Predictions of a model fitted to DFT for real and hypothetical materials.

Calculations on migration of the Sr interstitial in Sr6Mg3TiSi2H4O17 (P-1) (ion charge: 2, path: the easiest) with ML-r2SCAN on a learned potential's paths yield a migration barrier of 0.83 eV.